Estimates for ideal, clean interfaces

crystal & method & remark & W$_{sep}$ [J/m^2] \\
\hline
film of PaAs$_{2}$(001) on LaCuOSe(102) & ML-r²SCAN+rVV10 & this method failed a lab check: work of separation & 1.4 \\
film of MnAs(10-10) on AlTi$_{4}$N$_{3}$(0001) & ML-r²SCAN+rVV10 & - & 3.1 \\
Fddd TiSi2(111) on P4/nmm NdSF(001) & ML-r²SCAN+rVV10 & this method failed a lab check: work of separation & 0.7 \\
film of TaN(10-11) (P-62m) on AlP(110) & ML-r²SCAN+rVV10 & this method failed a lab check: work of separation & 2.1 \\
film of V(111) on PbTi$_{3}$O$_{7}$(001) & ML-r²SCAN+rVV10 & this method failed a lab check: work of separation & 3.2 \\
film of NiSi(111) on Li(100) & ML-r²SCAN+rVV10 & - & 2.4 \\
film of YGe(010) on hexagonal C(0001) & ML-r²SCAN+rVV10 & - & 0.7 \\
film of AlAs(110) on MoO$_{3}$(100) & ML-r²SCAN+rVV10 & - & 0.9 \\